ML-r2SCAN+rVV10 predicts that single-layer HfS2/MoSi2(110) has a work of separation without relaxation of 0.8 J/m2.
ML-r2SCAN+rVV10 predicts that single-layer PdS2/VN(100) has a work of separation without relaxation of 0.8 J/m2.
ML-r2SCAN+rVV10 gives single-layer InSe/TiSe2 a work of separation without relaxation of 0.2 J/m2.
ML-r2SCAN+rVV10 predicts that single-layer WSSe (S side down)/RuAl(110) has a work of separation without relaxation of 1.4 J/m2.
ML-r2SCAN+rVV10 predicts that monolayer h-BN on NbC(100) has a work of separation without relaxation of 0.4 J/m2.
ML-r2SCAN+rVV10 predicts that single-layer PtSe2/Hf(0001) has a work of separation without relaxation of 3.0 J/m2.
ML-r2SCAN+rVV10 gives monolayer PtTe2 on PdTe2 a work of separation without relaxation of 0.4 J/m2.
ML-r2SCAN+rVV10 predicts that single-layer α-In2Se3 (tetrahedral In down)/ZrC(100) has a work of separation without relaxation of 0.4 J/m2.
ML-r2SCAN+rVV10 predicts that monolayer BiOBr on Pt3Sn(111) has a work of separation without relaxation of 0.3 J/m2.
ML-r2SCAN+rVV10 gives monolayer SnO on NbS2 a work of separation without relaxation of 0.3 J/m2.
ML-r2SCAN+rVV10 gives single-layer MoS2/Cu3Au(111) a work of separation without relaxation of 0.8 J/m2.
ML-r2SCAN+rVV10 gives single-layer WSSe (S side down)/PtTe2 a work of separation without relaxation of 0.3 J/m2.